However they are worded, all statements below give machine-learned estimates of the named method's results, not calculations or measurements. Some random noise has been added.

Method: ML-estimated r2SCAN; property: dopant segregation energy (positive if the dopant prefers the semiconductor interior to every interface site); structure: tellurium on a host lattice site at the buried interface of HfGe₂-covered Si(100) (remark: an idealized interface); value: -1.8 eV.
ML-estimated HSE06 predicts the association energy (positive if bound) for neutral pair from neutral constituents for a Pt_Si-Ga_Si pair in zinc blende Si0.5Ge0.5 (chemically ordered alloy) to be about 0.30 eV.
In ML-estimated r2SCAN+rVV10, the relaxed work of separation (cost per unit area of detaching the film, with the impurity on the more favourable face) associated with Pt(001) on rock salt-structured LiCl(001) with carbon impurities at 1.2e15 cm⁻² trapped beneath the film (remark: this method failed a lab check: a work of adhesion's change between two substrates) is 0.5 J/m².
If ML-estimated r2SCAN is used for the Al(111)-on-molybdenum disilicide-structured MoSi₂(001) interface carrying 6.1 atoms of oxygen per square nanometre (remark: not checked against measurements), the resulting relaxed separation work (lower of the values for leaving the impurity on the film or on the substrate) is 1.25 J/m².
The predicted dopant segregation energy (best interface site relative to the semiconductor interior, negative if the interface is preferred) for an interstitial niobium atom at the boundary between Ge(110) and a film of Ru (remark: an idealized interface), using ML-estimated r2SCAN, is -3.1 eV.
